Estimated by a model fitted to DFT

When Im-3m Mo(110) on P-3m1 Ge2Sb2Te5(0001) is calculated with ML-predicted r2SCAN+rVV10 (remark: this method failed a lab check: work of separation), the W_sep is 2.17 J m⁻². When Nb5Te4(110) [I4/m] grown on TiSe2(0001) [P-3m1] is calculated with ML-predicted r2SCAN+rVV10, the W_sep is 0.32 J m⁻². When CuSe2(001) [Pnnm] grown on NaLuS2(10-14) [R-3m] is calculated with ML-predicted r2SCAN+rVV10 (remark: this method failed a lab check: work of separation), the W_sep is 0.46 J m⁻². We ran ML-predicted r2SCAN+rVV10 on TiGe2(001) [Fddd] grown on Ag3Sn(001) [Pmmn] and found that its W_sep is 1.58 J m⁻². We ran ML-predicted r2SCAN+rVV10 on Fm-3m KCl(100) on F-43m TbNiSb(100) and found that its W_sep is 0.73 J m⁻². When PaAs(100) [Fm-3m] grown on Co2FeAl(110) [Fm-3m] is calculated with ML-predicted r2SCAN+rVV10, the W_sep is 3.27 J m⁻². We ran ML-predicted r2SCAN+rVV10 on Pd2B(101) [Pnnm] grown on Cr2AlC(0001) [P6_3/mmc] and found that its W_sep is 4.53 J m⁻². We ran ML-predicted r2SCAN+rVV10 on Fm-3m Ca(111) on Ibam Ba2ZnAs2(110) (remark: this method failed a lab check: work of separation) and found that its W_sep is 0.69 J m⁻². We ran ML-predicted r2SCAN+rVV10 on a Ca(001)/anti-CdI2-type Ta2C(01−12) stack (remark: this method has passed no lab check, and failed one on pairs that react) and found that its W_sep is 2.14 J m⁻². We ran ML-predicted r2SCAN+rVV10 on Cu3Sn(021) [Pmmn] grown on La(111) [Fm-3m] and found that its W_sep is 2.38 J m⁻². We ran ML-predicted r2SCAN+rVV10 on HoTl(110) [Pm-3m] grown on LaRu2(110) [Fd-3m] and found that its W_sep is 3.14 J m⁻². When AuSn(10-11) [P6_3/mmc] grown on BaMg2Bi2(0001) [P-3m1] is calculated with ML-predicted r2SCAN+rVV10 (remark: this method failed a lab check: work of separation), the W_sep is 1.15 J m⁻². When SrN2O6(110) [Pa-3] grown on CdTe(110) [F-43m] is calculated with ML-predicted r2SCAN+rVV10, the W_sep is 0.29 J m⁻². When CuAu(110) [P4/mmm] grown on AuSn(10-10) [P6_3/mmc] is calculated with ML-predicted r2SCAN+rVV10, the W_sep is 1.79 J m⁻². When Pt2Ge3(100) [Pnma] grown on HgIn(10-14) [R-3m] is calculated with ML-predicted r2SCAN+rVV10, the W_sep is 2.09 J m⁻². When Fm-3m VN(100) on P213 CoSi(100) is calculated with ML-predicted r2SCAN+rVV10, the W_sep is 1.86 J m⁻². When Al2O3(01-12) [R-3c] grown on TlI(010) [Cmcm] is calculated with ML-predicted r2SCAN+rVV10, the W_sep is 0.53 J m⁻². When ScSe(100) [Fm-3m] grown on ZrPtGe(100) [Pnma] is calculated with ML-predicted r2SCAN+rVV10, the W_sep is 2.15 J m⁻². We ran ML-predicted r2SCAN+rVV10 on Ta(110) [Im-3m] grown on BAsO4(100) [I-4] (remark: this method failed a lab check: work of separation) and found that its W_sep is 3.88 J m⁻². When I4/mcm W5Si3(100) on P4132 Ta3Al2C(100) is calculated with ML-predicted r2SCAN+rVV10, the W_sep is 3.64 J m⁻². We ran ML-predicted r2SCAN+rVV10 on Ca2SiO4(100) [Pnma] grown on KDyS2(10-14) [R-3m] and found that its W_sep is 0.85 J m⁻². We ran ML-predicted r2SCAN+rVV10 on MoO2(100) [P4_2/mnm] grown on Ba2HfS4(001) [I4/mmm] (remark: this method failed a lab check: work of separation) and found that its W_sep is 0.76 J m⁻². We ran ML-predicted r2SCAN+rVV10 on CoSi2(111) [Fm-3m] grown on Ta2C(01-11) [P-3m1] and found that its W_sep is 3.36 J m⁻². We ran ML-predicted r2SCAN+rVV10 on Fm-3m Ag(100) on P-4m2 Ga2AsP(001) [zincblende (100)] (remark: this method failed a lab check: work of separation) and found that its W_sep is 1.28 J m⁻².